Rough figures, taken from calculations and perturbed at random.

Based on approximate HSE, the trap depth E_c − E_t (0/-) for an aluminum substitutional on titanium in anatase O2Ti (I41/amd, tetragonal) is estimated at 3.2 eV.
The short answer is that the approximate HSE trap depth E_c − E_t (0/-) for the selenium-zinc pair (Se_{Si}–Zn_{Si}) in Si (remark: at or just beyond a band edge in HSE06) is about -0.2 eV.
The approximate HSE trap depth E_c − E_t (2+/0) for Se on As's site next to Si on Ga's site in zinc-blende GaAs (F-43m) is 0.4 eV.
For reference, the approximate HSE trap depth E_c − E_t (0/-) for the magnesium-phosphorus pair (Mg_{Si}–P_{Si}) in 4H-CSi is 1.75 eV.
The entry for the fluorine-phosphorus pair (F_{O}–P_{Si}) in α-quartz O2Si (P3221, trigonal) records the approximate HSE trap depth E_c − E_t (0/2-) as about 0.26 eV.
If you need the trap depth E_c − E_t (+/0) for the iron-oxygen pair (Fe_{Ga}–O_{N}) in GaN, approximate HSE gives about 1.40 eV.
According to approximate HSE, the trap depth E_c − E_t (+/0) for the nitrogen-tin pair (N_{P}–Sn_{In}) in InP equals about 0.10 eV.
What does approximate HSE give for the trap depth E_c − E_t (+/-) of a phosphorus substitutional on silicon in zircon-type HfO4Si? about 1.81 eV.
The entry for Al on Ga's site next to N on O's site in beta-Ga2O3 (C2/m) (remark: Al_Ga–N_O(+5) may not be converged; Al_Ga–N_O(+4) has rearranged away from the named sites; the host may rearrange around Al_Ga–N_O(+4); the host may rearrange around Al_Ga–N_O(+5)) records the approximate HSE trap depth E_c − E_t (5+/4+) as about 4.07 eV.
In approximate HSE, the trap depth E_c − E_t (2-/3-) associated with C on Si's site next to a vacancy of Si in 4H-SiC (P63mc) (remark: C_Si–v_Si can rearrange into a lower defect) is 0.19 eV.
Within approximate HSE, the trap depth E_c − E_t (2+/+) for the lanthanum-tantalum pair (La_{Zr}–Ta_{Zr}) in monoclinic O2Zr (P21/c, monoclinic) (remark: the host may rearrange around La_Zr–Ta_Zr(+2)) comes to 4.63 eV.
For a system consisting of an aluminum–nitrogen divacancy (V_{Al}–V_{N}) in AlN, the approximate HSE trap depth E_c − E_t (0/-) is 3.56 eV.
Approximate HSE | P on S's site next to a vacancy of Mo in 2H-MoS2 (P63/mmc) (remark: P_S–v_Mo(-3) may not be converged; P_S–v_Mo can rearrange into a lower defect) | trap depth E_c − E_t (2-/3-) | 0.59 eV
In the case of Sc on Al's site next to interstitial N in wurtzite AlN (P63mc), the trap depth E_c − E_t (+/0) from approximate HSE is 3.93 eV.
Approximate HSE puts the trap depth E_c − E_t (0/-) for the lanthanum-lanthanum pair (La_{Zr}–La_{Zr}) in zircon-type O4SiZr at about 5.7 eV.
This section concerns a carbon substitutional on oxygen in c-In2O3 (remark: at or just beyond a band edge in HSE06), whose trap depth E_c − E_t (2+/-) in approximate PBE0 is about -0.1 eV.
Estimated trap depth E_c − E_t (-/2-) for an oxygen divacancy (V_{O}–V_{O}) in bixbyite O3Sc2 (remark: at or just beyond a band edge in HSE06) (approximate HSE): about 0.3 eV.
